Calculated results with some random noise added

Within approximate HSE06, the Sc_Ga substitutional defect with the V_Ga defect as its nearest neighbour in wurtzite GaN (remark: Sc_Ga–v_Ga can rearrange into a lower defect) is found to have a location of ε(0/-1) above the valence band edge of 1.25 eV.
Ca on the Al sublattice and Hf on the Al sublattice on neighbouring sites in sapphire (Al2O3) was studied in approximate HSE06, where its transition level for +2/+1 relative to the VBM equals 0.21 eV.
Substitutional Hf on the Ga site directly beside Ca at a site normally held by Ga in beta-Ga2O3 in C2/m was studied in approximate HSE06, where its neutral complex dissociation energy equals 3.8 eV.
One C atom in place of a host O atom directly beside an interstitial H atom in α-quartz SiO2 was studied in approximate HSE06, where its ε(0/-1) above the valence band maximum equals 5.07 eV.
Within approximate HSE06, B in place of one C atom paired with a vacant C site in 4H-SiC in P63mc is found to have an energy lowering upon pairing, B_C(-1) + v_C(+2) → B_C–v_C(+1) of 1.44 eV.
N on O's site next to Si on Hf's site in polar orthorhombic HfO2 was studied in approximate HSE06 (remark: some electrons of N_O–Si_Hf(-2) may be the host's own), where its -1/-2 thermodynamic level below the CBM equals 0.75 eV.